Learned estimates of DFT results for possibly hypothetical materials:

| Compound | Theory | Remark | Young's modulus [GPa] |
|---|---|---|---|
| amorphous Si69Y31 oxide | ML-r²SCAN+rVV10 | a learned potential made the glass | 79 |